Formula & Symmetry & Theory & Remark & Result \\
\hline
In3 N2 Ta1(0001) & P3̄m1 & ML-DFT-r2SCAN & - & workfunction 3.88 eV \\
Au(111) on NiSi(210) (MnP structure) & - & ML-r2SCAN+rVV10 & this method failed a lab check & separation work 2.53 J m-2 \\
Ga2 O1 Sc4 & I4/mmm & ML-DFT-PBEsol & - & modulus of rigidity (G) 53 GPa \\
Bi2 O2 Ra5 & P4/mmm & ML-r2SCAN+rVV10 & - & predicted VBM–CBM gap 0.39 eV \\